Properties predicted by machine learning (not simulated directly).

We ran ML-DFT (r2SCAN) on tetragonal ErCr<sub>2</sub>Fe<sub>2</sub>Ge<sub>2</sub>Pt<sub>2</sub> (I4/mmm, no. 139) and found that its plasma frequency is 2.45 eV.